Estimates for ideal, clean interfaces

[ML-predicted r²SCAN+rVV10] CuAu-type NbIr(101) on a trigonal MgI2(0001) substrate (remark: this method failed a lab check: work of separation): work of separation per unit area = 0.4 J/m^2
[ML-predicted r²SCAN+rVV10] monoclinic Sr2B2O5(101) on a rhombohedral Ga2O3(01-12) substrate: work of separation per unit area = 1.1 J/m^2
[ML-predicted r²SCAN+rVV10] Cmcm ZrSi2(001) on Cmcm HfGe2(010): work of separation per unit area = 2.6 J/m^2
[ML-predicted r²SCAN+rVV10] Pnma Ir3Si4(100) on Fm-3m LiBr(110) (remark: this method failed a lab check: work of separation): work of separation per unit area = 0.5 J/m^2
[ML-predicted r²SCAN+rVV10] monoclinic Pt5Se4(001) on a cubic SiGe(110) substrate (remark: this method failed a lab check: work of separation): work of separation per unit area = 1.6 J/m^2
[ML-predicted r²SCAN+rVV10] cubic Laves phase YRh2(111) on a hexagonal Ho(0001) substrate: work of separation per unit area = 3.5 J/m^2
[ML-predicted r²SCAN+rVV10] tetragonal Sn(100) on a trigonal BaZnO2(01-12) substrate (remark: this method failed a lab check: work of separation): work of separation per unit area = 1 J/m^2
[ML-predicted r²SCAN+rVV10] Im-3m W(110) on Pnma Co2Si(101): work of separation per unit area = 5.5 J/m^2
[ML-predicted r²SCAN+rVV10] tetragonal Pt2Si(101) on a hexagonal PtSb(10-11) substrate: work of separation per unit area = 2.5 J/m^2
[ML-predicted r²SCAN+rVV10] Au(001) on NaTaO3(120) (orthorhombic perovskite structure) (remark: this method failed a lab check: a work of adhesion's change between two substrates): interface separation energy = 0.6 J/m^2
[ML-predicted r²SCAN+rVV10] B1 LiF(100) on a tetragonal Cu2HgGeS4(001) substrate: work of separation per unit area = 0.3 J/m^2
[ML-predicted r²SCAN+rVV10] Pm-3m LuMg(100) on Fm-3m K2O(111) (remark: this method failed a lab check: work of separation): work of separation per unit area = 1.3 J/m^2
[ML-predicted r²SCAN+rVV10] tetragonal InPS4(100) on a rutile-type CoF2(101) substrate: work of separation per unit area = 0.4 J/m^2
[ML-predicted r²SCAN+rVV10] R-3m HgIn(01-12) on P-3m1 La2O3(01-11) (remark: this method failed a lab check: work of separation): work of separation per unit area = 0.7 J/m^2
[ML-predicted r²SCAN+rVV10] MgCu2-type YPt2(110) on a trigonal SiO2(10-10) substrate (remark: this method failed a lab check: work of separation): work of separation per unit area = 2.8 J/m^2
[ML-predicted r²SCAN+rVV10] P63/mmc AuSn(10-11) on Fm-3m Mg2Sn(111) (remark: this method failed a lab check: work of separation): work of separation per unit area = 1.4 J/m^2
[ML-predicted r²SCAN+rVV10] I-42d CuInSe2(110) on P63/mmc CaIn2P2(10-10): work of separation per unit area = 0.5 J/m^2
[ML-predicted r²SCAN+rVV10] NaCl-type PaAs(100) on a B3 AlSb(110) substrate (remark: this method failed a lab check: work of separation): work of separation per unit area = 0.8 J/m^2
[ML-predicted r²SCAN+rVV10] cubic RhSi(111) on a body-centered cubic Li(110) substrate: work of separation per unit area = 2.6 J/m^2
[ML-predicted r²SCAN+rVV10] hexagonal V2AlC(0001) on a cubic FeNi3(110) substrate: work of separation per unit area = 5.5 J/m^2
[ML-predicted r²SCAN+rVV10] Pm-3m PaIr3(110) on P6/mmm MgB2(10-10): work of separation per unit area = 4.7 J/m^2
[ML-predicted r²SCAN+rVV10] body-centered cubic Nb(100) on a tetragonal BaTe3(100) substrate (remark: this method failed a lab check: work of separation): work of separation per unit area = 3.1 J/m^2
[ML-predicted r²SCAN+rVV10] monoclinic AlGa3N4(010) [wurtzite (11-20)] on a monoclinic BiO2(100) substrate: work of separation per unit area = 1.4 J/m^2
[ML-predicted r²SCAN+rVV10] P6/mmm LaCu2(0001) on P-3m1 CaO2H2(0001) (remark: this method failed a lab check: work of separation): work of separation per unit area = 0.5 J/m^2
[ML-predicted r²SCAN+rVV10] trigonal TiTe2(0001) on an orthorhombic Zr2Se(110) substrate: work of separation per unit area = 1.8 J/m^2
[ML-predicted r²SCAN+rVV10] monoclinic ZrTe3(10-1) on a face-centered cubic Rh(110) substrate: work of separation per unit area = 2.8 J/m^2
[ML-predicted r²SCAN+rVV10] SnSe(010) [Cmcm] on an orthorhombic As2O5(100) substrate: work of separation per unit area = 1.3 J/m^2
[ML-predicted r²SCAN+rVV10] body-centered cubic Na(111) on an inverse perovskite Ti3InN(110) substrate: work of separation per unit area = 1.2 J/m^2
[ML-predicted r²SCAN+rVV10] tetragonal CuInS2(110) on an orthorhombic Ca3VN3(001) substrate: work of separation per unit area = 1.4 J/m^2
[ML-predicted r²SCAN+rVV10] P-6m2 MoP(0001) on P63mc ZnO(0001)A (remark: this method failed a lab check: work of separation): work of separation per unit area = 3.5 J/m^2
[ML-predicted r²SCAN+rVV10] P63/mmc Dy(0001) on Fd-3m ZrMo2(111): work of separation per unit area = 3.8 J/m^2
[ML-predicted r²SCAN+rVV10] orthorhombic Pt2Ge3(100) on a tetragonal MgSiAs2(100) substrate (remark: this method failed a lab check: work of separation): work of separation per unit area = 2.1 J/m^2